Values estimated by a neural network for known or invented materials (not simulated directly):

[ML-r²SCAN] amorphous Sb46Ge8Se46 (remark: a learned potential made the glass): static relative permittivity = 28.3
[ML-r²SCAN] B5O3N3 (Cc): K0 = 78 GPa
[ML-r²SCAN] rhombohedral Ga4AgPt3Ca2 (R-3m): K0 = 100 GPa
[ML-r²SCAN+rVV10 with HSE06 band edges] cubic Au(111) on orthorhombic CaZrO3(001) (remark: this method failed a lab check): Schottky barrier Φn = 2.63 eV
[ML-r²SCAN] cubic Cd3Ge3BP7 (P-43m): predicted Eg = 0.72 eV
[ML-r²SCAN] tetragonal BiYS2F2 (P-4m2), Bi/Y site exchange, charge: 0: ΔE for site exchange of a nearby atom pair = 0.19 eV
[ML-r²SCAN] cubic ZnCuNiMn (F-43m): Drude plasma frequency = 7.20 eV
[ML-BEEF-vdW, on RPBE's structures] tetragonal SnAu2Nd2(310) surface (P4/mbm): COOH adsorption energy (BEEF-vdW) = -1.51 eV
[ML-r²SCAN] hexagonal TaLiSe2 (P63/mmc): electron effective mass m* = 0.52 m_0
[ML-r²SCAN] rhombohedral Ta3CsO6 (R-3): electronic part of the relative permittivity at the r²SCAN level = 6.48
[ML-r²SCAN+rVV10] 1T-TaSe2–phosphorene monolayer interface: unrelaxed work of adhesion = 0.30 J m⁻²
[ML-HSE] trigonal PbMgTeO6 (P-31c): optical dielectric constant = 4.01
[ML-r²SCAN+rVV10] monolayer MoSe2 on RuAl(110): unrelaxed work of adhesion = 1.36 J m⁻²
[ML-HSE06 + SOC] Ga0.375In0.625As/CdTe0.1875Se0.8125 on a (001) InAs0.75P0.25 substrate (remark: this method failed a lab check): hole barrier from the first layer into the second layer = 0.53 eV
[ML-r²SCAN] orthorhombic VAgNa2Se4 (Fddd): electronic part of the relative permittivity at the r²SCAN level = 5.97
[ML-r²SCAN] ZnTe(110) covered by YSn3: specific interface energy γi = -0.07 J m⁻²
[ML-r²SCAN] orthorhombic Au6Mg2P(031) surface (Immm): specific surface energy = 0.75 J m⁻²
[ML-r²SCAN+U] orthorhombic VKTeF3 (Pbam): predicted Eg = 0.93 eV
[ML-r²SCAN, from the Fermi surface] hexagonal Mg6ZrSi3WC2 (P-62m): average plasma frequency = 3.48 eV
[ML-r²SCAN+rVV10] orthorhombic CrRbSe4 (P212121): predicted Eg = 1.09 eV
[ML-r²SCAN and r²SCAN+rVV10] tetragonal CdZnMgCaSe4 (I-42m): optical dielectric constant = 5.05
[ML-r²SCAN] monoclinic NiLi3NaH6 (Pc): electron effective mass m* = 0.67 m_0
[ML-r²SCAN] tetragonal SnNb3 (I-4), point defect V_{Nb} (q = 0), Nb-rich: defect formation enthalpy ΔHf = 1.87 eV
[ML-r²SCAN+rVV10] V2CAs2 (R-3m), (10-11) surface: E_vac − EF = 5.12 eV